Neural-network predictions for materials that may not exist:

We ran ML-HSE06 on a learned potential's paths on vacancy-mediated sulfur self-diffusion in GeS in Pnma (ion charge: -2, path: the easiest) and found that its E_mig is 0.71 eV.

When I4/mmm MoSi2(110) on R-3m YOF(0001) is calculated with ML-r2SCAN+rVV10 with HSE06 band edges (remark: this method failed a lab check), the ΦBn is 2.57 eV.

When Li4LaNd3Te4O4 in Amm2 is calculated with ML-r²SCAN (remark: without LO-TO splitting), the highest phonon wavenumber at q = 0 (without LO–TO splitting) is 554 cm-1.

We ran ML-r2SCAN+rVV10 on BeSnAsP in Cc and found that its mean κ_lat at room temperature with no phonon–isotope scattering (r2SCAN phonon BTE) is 30.3 W/(m·K).

When antimony(0001)/calcium titanate (001) is calculated with ML-r2SCAN+rVV10 with HSE06 band edges, the ΦBn is 0.86 eV.

When cobalt(0001)/vanadium nitride (001) is calculated with ML-r2SCAN+rVV10 (remark: this method failed a lab check), the interfacial work of separation is 2.43 J/m2.

We ran ML-HSE06 on nitrogen substituting for oxygen in RbOH·H2O in Cmc2_1 (remark: further charges may be stable) and found that its acceptor level (0/−1) above Ev is 2.26 eV.

When a NbIr(101)/tetragonal germanium dioxide (110) stack is calculated with ML-r2SCAN+rVV10 (remark: this method failed a lab check), the interfacial work of separation is 2.14 J/m2.

When Sr10Bi4O3 in I4/mmm is calculated with ML-r2SCAN+rVV10, the compression modulus is 44.5 GPa.

We ran ML-r2SCAN+rVV10 on NiHfF6 in R-3 and found that its modulus of rigidity is 30.1 GPa.

When Sc4Ni2In5 in P2/m is calculated with ML-r²SCAN, the formation energy from the elements is -0.51 eV per atom.

When K2MnCl4·2H2O in I-42m is calculated with ML-r2SCAN+U, with HSE06's ε∞, the total (electronic + ionic) dielectric constant is 7.2.

When ZrN on c-BN(110) is calculated with ML-r²SCAN, the interface energy E_int is 3.66 J/m2.

When amorphous Al78B15Y7 oxide is calculated with ML-r2SCAN+rVV10 (remark: a learned potential made the glass), the ρ is 3.20 g/cm^3.

We ran ML-HSE06 with spin–orbit coupling on the In0.1875Al0.125Ga0.6875As/In0.125Al0.75Ga0.125P0.8125Sb0.1875 heterojunction, strained to GaAs (001) (remark: this method failed a lab check) and found that its VBM of In0.1875Al0.125Ga0.6875As relative to In0.125Al0.75Ga0.125P0.8125Sb0.1875 is 0.41 eV.

We ran ML-HSE06 on MgGd2ZnTi2O9 in P2_1/c and found that its total (electronic + ionic) dielectric constant is 34.5.